Surrogate-model predictions

HfO2 (Pca21), P-on-O substitution with a vacancy on the O sublattice as its nearest neighbour
functional: estimated HSE06
remark: shallow levels aren't counted
thermodynamic +5/+3 level above the valence band: 1.94 eV

3C-SiC, Sc on the Si sublattice directly beside one Pd atom in place of a host C atom
functional: ML-HSE06
binding energy (positive if they attract) (Pd_C(+2) + Sc_Si(0) → Pd_C–Sc_Si(+2)): 1.96 eV